crystal, symmetry, system, functional, remark, result
amorphous silicon aluminum zinc tungsten oxide (Si0.64Al0.2Zn0.1W0.06O1.86), -, -, ML-r2SCAN with HSE06's shift, a learned potential made the glass; this method failed a lab check, estimated optical band gap (Tauc) 5.2 eV
ordered PtSe0.25S0.75, I-42m, -, ML-DFT (r2SCAN), -, electron effective mass m* 0.8 m_e
Cd3AsS4F3, R3, -, ML-DFT (r2SCAN), -, ε_inf 4.3
ReIrS5, P2_12_12_1, -, ML-DFT (r2SCAN), -, B_0 36 GPa
Pb, C2/m, isolated Ti impurity, ML-r2SCAN+rVV10, -, solution enthalpy referenced to the pure solute element 0.8 eV
Sc6TiPtS13, Ccce, -, ML-r2SCAN+rVV10, -, effective mass of a hole (m*_h) 0.7 m_e
amorphous Zr19.5Al18O55.6N6.9, -, -, ML-r2SCAN+rVV10, a learned potential made the glass, ΔE_form -3.2 eV atom⁻¹
ordered Mg0.5Cd0.5Te, P2_1/c, -, ML-DFT (r2SCAN), -, enthalpy of formation -0.8 eV atom⁻¹